* Cd₄S₂SeTe (I4̄2m), Li_Cd, at the chemical potential limit most favorable to the defect: ML-r2SCAN+rVV10 with HSE06 band edges (remark: further charges may be stable) E_form at the VBM (q = -1) 1.33 eV